# A fitted model's guesses

1. Ba₂GaZn₆Al intermetallic in R3̄m, no. 166: ML-DFT-r2SCAN interband part of Im ε(ω) at a photon energy of 5 eV 4.20
2. LaLu₂Ga₃ intermetallic in Cmcm, no. 63: ML-DFT-r2SCAN second-order elastic constant C13 38 GPa